ML-r2SCAN with HSE06 band edges predicts that a titanium monoboride contact on α-Ga2O3(0001) (remark: this method failed a lab check) has an electron barrier of -0.1 eV.
ML-r2SCAN with HSE06 band edges gives a ScGa contact on gallium phosphide (110) (remark: this method failed a lab check) an electron barrier of 1.0 eV.
ML-r2SCAN with HSE06 band edges predicts that a Rh2Si contact on 6H-SiC(0001) (remark: this method failed a lab check) has an electron barrier of 1.2 eV.
ML-r2SCAN with HSE06 band edges gives NiZn on InGaP2(001) (remark: this method failed a lab check) an electron barrier of 0.8 eV.